Values estimated by a neural network:

KYHfS$_4$ (Cm, monoclinic) by ML-r2SCAN meta-GGA (remark: without LO-TO splitting) -> highest-frequency Γ mode without LO–TO splitting 337 cm^-1